Estimated by a model fitted to DFT

ML-estimated r2SCAN+rVV10 predicts that P6₃/mmc Dy(0001)/P-3m1 Tm₂O₂S(01-11) (remark: this method failed a lab check: work of separation) has a separation work of 2.09 J/m^2.

ML-estimated r2SCAN+rVV10 gives Pb(001) on Sc2Si2O7(110) (thortveitite structure) (remark: this method failed a lab check: a work of adhesion's change between two substrates) an ideal work of separation (W_sep) of 0.34 J/m^2.

ML-estimated r2SCAN+rVV10 predicts that Cd(0001) on Ti-ended CaTiO3(010) (orthorhombic perovskite structure) (remark: this method failed a lab check: a work of adhesion's change between two substrates) has an ideal work of separation (W_sep) of 0.59 J/m^2.

ML-estimated r2SCAN+rVV10 gives I4/mmm SnF₄(001)/I-42d CuInSe₂(101) a separation work of 0.25 J/m^2.

ML-estimated r2SCAN+rVV10 gives Amm2 BaTiO₃(100)/I-42m Cu₂CdSnS₄(001) a separation work of 0.87 J/m^2.

ML-estimated r2SCAN+rVV10 gives Pm-3m AuZn(110)/P2/c GdTaO₄(010) (remark: this method failed a lab check: work of separation) a separation work of 0.99 J/m^2.

ML-estimated r2SCAN+rVV10 predicts that Fm-3m Ir(111)/C2/m CuNbO₃(021) (remark: this method failed a lab check: work of separation) has a separation work of 1.51 J/m^2.

ML-estimated r2SCAN+rVV10 predicts that Pnma Cr3C2(001) on Immm LiC(101) (remark: this method failed a lab check: work of separation) has a separation work of 2.28 J/m^2.